# Values estimated by a neural network for known or invented materials

Task: estimate the ML-RPBE result for the (10-11) face of TiW5Re4 (R-3m).
Answer: adsorption energy of S by RPBE -2.8 eV

Q: What does an ML model of the study of adsorption in HSE06 (starting from r²SCAN's structures) give for the (010) face of Sc5SbTe5 (Cm)?
A: The adsorption energy of H by HSE06 is 0.0 eV.